{"formula": "MnZr4N2", "sg": "Cmcm", "xc": "ML-r²SCAN", "shear modulus [GPa]": 101}